Calculated results with some random noise added

* HfO2, mobile interstitial Ti in charge state +4, monoclinic: approximate HSE06 rate-limiting migration barrier (along [1 0 1]) 2.85 eV
* wurtzite GaN in P63mc, interstitial N as a nearest neighbour of a single Mn atom replacing Ga: approximate HSE06 thermodynamic charge transition level (0/-1) from the valence band 2.6 eV